# Learned estimates of DFT results (not first-principles results)

With ML-r²SCAN, we obtain for amorphous Si81Te19 oxide (remark: a learned potential made the glass) a DC dielectric constant of 5.36. Calculations on amorphous Ga₀.₅₉Sr₀.₃₂Si₀.₀₉O₁.₃₈₅ with ML-HSE06 (remark: a learned potential made the glass) yield an estimated band gap including tail states of 4.45 eV. Calculations on amorphous Ta₀.₅₇Hf₀.₂₆Si₀.₁₇O₂.₂₈₅ with ML-r²SCAN (remark: a learned potential made the glass) yield a DC dielectric constant of 14.3. With ML-r²SCAN, we obtain for Ca9La6Ga10As10 (space group R3m) a plasma frequency ω_p of 1.53 eV. Calculations on a PdGe/GaN(0001) stack with ML-r2SCAN with HSE06 band edges (remark: this method failed a lab check) yield an n-type barrier height of 1.21 eV. Calculations on a V₃B₂/InAlP₂(001) stack with ML-r²SCAN yield a specific interfacial energy of 0.97 J/m2. With ML-HSE06, we obtain for tetragonal Be₃ZnCd₄Se₈ (space group P4̄m2, #115) an ε_∞ of 5.92. With ML-r²SCAN, we obtain for tetragonal CaZr₂N₃ (001) (space group I4/mmm, #139) a surface formation energy of 0.93 J/m2. With ML-r2SCAN+rVV10 with HSE06 band edges, we obtain for a Bi(011̄5) (R3̄m) contact on Sr₄As₂O(001) (I4/mmm) (remark: this method failed a lab check) an n-type barrier height of 0.87 eV. Calculations on cubic BaRu₂P₂ (space group Im3̄, #204) with ML-r²SCAN yield an α_V/3 at 300 K of 8.1 ppm/K. With ML-r²SCAN, we obtain for Sr in dilute solid solution in face-centered cubic Pt a ΔH_sol (elemental solute reference) of -0.43 eV. With ML-r2SCAN with HSE06 band edges, we obtain for a MgPd/β-Ga₂O₃(100) stack (remark: this method failed a lab check) an n-type barrier height of 0.15 eV. Calculations on amorphous Si₀.₄₉La₀.₃₃Mg₀.₁₈O₁.₆₅₅ with ML-r²SCAN (remark: a learned potential made the glass) yield an estimated band gap including tail states of 4.50 eV. With ML-r²SCAN, we obtain for tetragonal NiSnWO₆ (space group P4₂nm, #102) (remark: without LO-TO splitting) a highest optical phonon frequency at Γ of 867 cm⁻¹. Calculations on the crystalline Ti/a-ZrO₂ interface, interfacial oxygen 2 nm⁻² with ML-r²SCAN (remark: a learned potential made the glass; this method failed a lab check) yield an effective work function of 3.52 eV. Calculations on tetragonal ScSbN (111) (space group P4mm, #99) with ML-r2SCAN+rVV10 yield a surface formation energy of 0.83 J/m2. With ML-r²SCAN, we obtain for amorphous Al51Si41Ta8 oxide (remark: a learned potential made the glass) a formation energy E_f of -3.00 eV atom⁻¹. Calculations on tetragonal Y₄Sc₂Ga₉Si₃ (space group P4mm, #99) with ML-r²SCAN yield a plasma frequency ω_p of 3.72 eV. Calculations on hexagonal Sr₅(PO₄)₃F (112̄0) (space group P6₃/m, #176) (from the bulk band edges) with ML-r²SCAN yield an ionization energy of 5.64 eV. With ML-r²SCAN, we obtain for rhombohedral Zr₂In₁₅Al₂ (101̄1) (space group R3̄m, #166) a surface formation energy of 0.53 J/m2. Calculations on Pt(100)/single-layer h-BN with ML-r2SCAN+rVV10 yield a work of adhesion W_adh for rigid separation of 0.52 J/m2. Calculations on a ZrNi₂Si₂/AlGaN₂(0001̄) stack with ML-r²SCAN yield a specific interfacial energy of 0.47 J/m2. With ML-r²SCAN, we obtain for Ni with Sc in solid solution (500 K) a Gibbs free energy of grain boundary segregation of -0.96 eV. Calculations on orthorhombic MgTa₄Zn₃Ni₂W₃ (space group Imma, #74) with ML-r²SCAN yield an elastic shear modulus of 88 GPa.